Approximate values: calculated results with some random noise added.

The table lists the approximate r2SCAN+rVV10 work of separation for Fm-3m PbSe(110) on F-43m NbFeSb(110) as 2.27 J/m².
Using approximate r2SCAN+rVV10, we find that the work of separation for a Ga(010)/MoB₂(011̄2) (rhombohedral MoB₂ type) stack is 2.52 J/m².
Within approximate r2SCAN+rVV10, the work of separation for orthorhombic BaCu₂Se₂(001) on top of monoclinic Ba₃P₁₄(101̄) comes to 0.7 J/m².
For reference, the approximate r2SCAN+rVV10 work of separation for cubic TmMg(111) on top of orthorhombic W₂C(010) is about 4.7 J/m².
Q: What is the approximate r2SCAN+rVV10 work of separation for cubic GaSb(110) on top of L-Mg₂NF(001)? A: about 0.63 J/m².
What does approximate r2SCAN+rVV10 give for the work of separation of a CuAu(101)/TaN(001) (rock salt structure) stack? 2.1 J/m².
At the approximate r2SCAN+rVV10 level, the work of separation for P63/mmc V2AlC(10-10) on P3m1 CuScS2(11-20) (remark: this method failed a lab check: work of separation) is about 1.11 J/m².
This section concerns double-layer PtTeSe (remark: this method failed a lab check: work of separation), whose work of separation in approximate r2SCAN+rVV10 is about 0.30 J/m².
Result for P4/mmm TiAl(101) on C2/c Ta2O5(100) (remark: this method failed a lab check: work of separation), approximate r2SCAN+rVV10 level, work of separation: about 2.37 J/m².
Estimated work of separation for orthorhombic TiGe₂(111) on top of rhombohedral Y₂C(0001) (approximate r2SCAN+rVV10): about 2.81 J/m².
We report the approximate r2SCAN+rVV10 work of separation for P63/mmc C(0001) on P4/nmm LaSF(001) (remark: this method failed a lab check: work of separation) as 0.02 J/m².
The work of separation for tetragonal Ti₅Se₄(110) on top of monoclinic ScTaO₄(010) (remark: this method failed a lab check: work of separation), according to approximate r2SCAN+rVV10, is 0.74 J/m².
With exchange and correlation described by approximate r2SCAN+rVV10, the work of separation for cubic ScNiSb(110) on top of hexagonal Si₃N₄(112̄0) is about 1.90 J/m².
For a system consisting of cubic TmAu(111) on top of trigonal BaMg₂As₂(0001) (remark: this method failed a lab check: work of separation), the approximate r2SCAN+rVV10 work of separation is 1.52 J/m².
The work of separation obtained with approximate r2SCAN+rVV10 for Fm-3m Co2MnSn(111) on P63mc CdSe(10-10) (remark: this method failed a lab check: work of separation) is 2.5 J/m².
For the work of separation of hexagonal CdSe(0001)A on top of trigonal BaMg₂P₂(0001), approximate r2SCAN+rVV10 yields 1.12 J/m².
With approximate r2SCAN+rVV10, the work of separation for cubic AlAs(110) on top of rhombohedral BaGeF₆(112̄0) is 0.10 J/m².
If you need the work of separation for an In(101)/Ta-terminated Ta₂B(001) (CuAl2 type) stack, approximate r2SCAN+rVV10 gives about 2.69 J/m².
